Task: estimate the ML-r2SCAN+rVV10 with HSE06 band edges result for a film of orthorhombic PtGe(001) on SiO2(110) (I-42d), fit 4 (remark: this method failed a lab check).
Answer: Schottky barrier Φ_n 3.57 eV

Q: What does ML-r2SCAN+rVV10 with HSE06 band edges give for Fddd TiGe2(111) on I4/mmm Sr2ZnN2(001) (remark: this method failed a lab check)?
A: The Schottky barrier Φ_n is 0.92 eV.

Q: What does ML-r2SCAN+rVV10 with HSE06 band edges give for a film of cubic YMg(110) on trigonal CuScS2(11-20) (remark: this method failed a lab check)?
A: The Schottky barrier Φ_n is 0.36 eV.

Task: estimate the ML-r2SCAN+rVV10 with HSE06 band edges result for a film of β′-TaRu(110) on orthorhombic BeSiN2(010) (remark: this method failed a lab check).
Answer: Schottky barrier Φ_n 3.28 eV